Machine-learning estimates, not calculations

monoclinic HfO2 (P21/c), C on Hf's site next to Sn on Hf's site by ML-hybrid DFT (HSE06) (remark: shallow levels aren't counted) => (2+/+) CTL below the CBM 5.23 eV
h-BN (P63/mmc), C on B's site next to Nb on B's site by ML-predicted hybrid DFT (HSE06) (remark: shallow levels aren't counted) => (0/−) CTL below the CBM 1 eV
beta-Si3N4 (P6_3/m), defect pair of Fe incorporated on the Si sublattice and Ga incorporated on the Si sublattice by ML-estimated hybrid DFT (HSE06) (remark: shallow levels aren't counted) => (+/0) CTL below the CBM 5.6 eV
3C-SiC (F-43m), Cl on C's site next to a vacancy of C by ML-predicted hybrid DFT (HSE06) (remark: shallow levels aren't counted) => (+/0) CTL below the CBM 0.02 eV
rutile SnO2, defect pair of Cd incorporated on the Sn sublattice and Y incorporated on the Sn sublattice by ML-estimated hybrid DFT (HSE06) (remark: shallow levels aren't counted) => (0/−) CTL below the CBM 1.83 eV
zircon (ZrSiO4), defect pair of P incorporated on the Si sublattice and Mn at an interstitial site by ML-estimated hybrid DFT (HSE06) (remark: shallow levels aren't counted) => (+/0) CTL below the CBM 1.51 eV
beta-Ga2O3 (C2/m), Mo on Ga's site next to interstitial H by estimated hybrid DFT (HSE06) (remark: shallow levels aren't counted) => (2+/+) CTL below the CBM 1.46 eV
α-quartz GeO2 (P3121), As on O's site next to K on Ge's site by ML-hybrid DFT (HSE06) (remark: shallow levels aren't counted) => (0/−) CTL below the CBM 2.41 eV